Estimated by a model fitted to DFT

LaPt2 (100) [Fd-3m] on top of PbTiO3 (100) [Pm-3m] / ML-r2SCAN+rVV10 (remark: this method failed a lab check: work of separation) / work of separation 2.04 J/m²